Machine-learning estimates for real and hypothetical materials (not calculations)

Hf3Ti2Ge3 in P63/mcm by ML-r2SCAN → predicted E_gap 0.00 eV
Ca2AsGe in P21/m by ML-r2SCAN → predicted E_gap 0.00 eV
Ni4GaAl3 in P6/mmm by ML-r2SCAN → predicted E_gap 0.00 eV
CaFeS2 in P21/m by ML-r2SCAN → predicted E_gap 0.51 eV